Surrogate-model predictions for known or invented materials (not calculations)

ML-r2SCAN+U run on BaMgVO6 (P-31c) finished: universal anisotropy index = 1.7
ML-r2SCAN+rVV10 run on Na2Sr4Sb2TeAsBr17 (R3) finished: distance to the next valence band = 0.27 eV
ML-DD-r2SCANH with spin-orbit coupling run on InGa(ScO3)2 (C2) finished: excess of the least direct gap over the band gap by DD-r2SCANH = 0.07 eV
ML-r²SCAN run on LiPt2Ge (Cmcm) finished: permittivity at 633 nm (ε1) = -2
ML-r²SCAN run on RhTi2S4 (C2/m) finished: longitudinal sound speed = 6.3 km/s
ML-r2SCAN+U run on Rb4U6As2WO26 (P2_1/c) finished: highest longitudinal phonon frequency at gamma = 945 cm-1
ML-r2SCAN+rVV10 with HSE06 band edges run on cubic zirconia (110)/cubic YAG (100) heterojunction finished: conduction offset (film less substrate) = -0.6 eV
ML-r²SCAN run on Si9IrRu2O24 (Fm-3m) finished: minimum lattice thermal conductivity = 2.4 W/(m K)
ML-r²SCAN run on MnSO3 (R-3) finished: density = 3.5 g/cm³
ML-r²SCAN run on ThSiTe (I4/mmm) finished: resistivity times mean free path along best axis = 24 ×10⁻¹⁶ Ω m²
ML-r2SCAN+rVV10 run on AgTa2S6 (C2/m) finished: lowest plasmon = 21 eV
ML-r2SCAN+rVV10 shifted to the HSE06 gap run on K2CuBr4 (P4/mmm) finished: birefringence at 589 nm = 0.5